None of the values below was calculated or measured; each is a machine-learned estimate of what the named method would yield. Some random noise has been added.

For the first-neighbour pair formed by an interstitial Ag atom and substitutional vanadium on the Sc site in bixbyite Sc2O3, we find the ML-estimated HSE06 pairing energy (isolated neutral defects minus neutral pair, positive if bound) to be 1.3 eV.
Evaluating the neutral-pair binding energy (positive when the pair is more stable than its separate neutral parts) for the 1NN complex of vanadium substituting for Si with interstitial vanadium in Si with ML-estimated HSE06 gives 2.11 eV.
If ML-estimated HSE06 is used for one Si atom in place of a host As atom in the first coordination shell of the W_Ga substitutional defect in InGaAs2 (P-4m2), the resulting binding energy (cost of moving the two defects far apart, all species neutral) is 0.57 eV.
Using ML-estimated r2SCAN, we find that the interface segregation energy for the Cl_i defect placed at the amorphous Si0.7Ge0.3O2-on-Si(001) interface (remark: an idealized interface; a learned potential made the glass) is -4.54 eV.
The ML-estimated r2SCAN data give the work of separation (relaxed, with the impurity staying on whichever surface gives the lower energy) for Mg(0001) bonded to β-YF3-type YF3(010) with Zr at an areal density of 7.2 nm^-2 in between (remark: not checked against measurements) as about 0.84 J/m².
Checked the ML-estimated HSE06 pair binding energy for one Al atom in an interstitial position paired with H at an interstitial site at nearest-neighbour distance in La2O3 (P-3m1) (remark: all defects neutral) and got 1.92 eV.
Property: interfacial segregation energy (energy at the preferred interface site, taking the semiconductor interior as zero); system: the Nb3Ir/Si(111) interface with the Sc_i defect (remark: an idealized interface); ML-estimated r2SCAN value: about -2.9 eV.
Checked the ML-estimated r2SCAN relaxed separation work (lower of the values for leaving the impurity on the film or on the substrate) for Au(111) on Si-ended X1 oxyorthosilicate-type La2SiO5(010) with Al at a coverage of 1 ML where the two meet (remark: not checked against measurements) and got 0.61 J/m2.
Density functional theory with ML-estimated HSE06 puts the complex binding energy (sum of the two neutral formation energies minus that of the neutral pair) for an extra Ni atom between lattice sites adjacent to the Zr_i defect in rutile TiO2 at -0.8 eV.
